Estimates from a network trained on simulations for real and hypothetical materials:

ScVSb (P4/nmm)
functional: ML-r2SCAN+rVV10
modulus of rigidity: 48.1 GPa

(SF6)7(TeF6) (Im-3m), (100) surface
functional: ML-r2SCAN+rVV10
VBM depth below vacuum: 9.45 eV